Predictions of a model fitted to DFT (not simulated directly):

[ML-r²SCAN with HSE06 band edges] film of MoRh3 on H-terminated diamond (110) (remark: this method failed a lab check): Schottky barrier height for electrons = 4.81 eV